Surrogate-model predictions

{"compound": "monoclinic HfO2", "system": "F_i defect adjacent to substitutional Nb on the Hf site", "method": "ML-estimated HSE06", "binding energy (positive if they attract) (Nb_Hf(0) + F_i(-1) → Nb_Hf–F_i(-1)) [eV]": 0.14}
{"compound": "θ-Al2O3", "system": "1NN complex of As substituting for O with Ga on the Al sublattice", "method": "surrogate HSE06", "binding energy of the neutral pair [eV]": 0.2}
{"compound": "ZrO2", "system": "interstitial Ni atoms, q = +1, monoclinic", "method": "surrogate r2SCAN", "migration energy [eV]": 2.47}
{"compound": "wurtzite AlN", "system": "1NN complex of one O atom in an interstitial position with one Mo atom in place of a host Al atom", "method": "surrogate HSE06", "fixed-charge binding energy for Mo_Al(+1) + O_i(-2) → Mo_Al–O_i(-1) [eV]": 2.1}
{"compound": "4H-SiC", "system": "Ti occupying one Si site next to a single Sr atom replacing C", "method": "ML-estimated HSE06", "remark": "shallow levels aren't counted", "transition level above valence band (+1/0) [eV]": 1.16}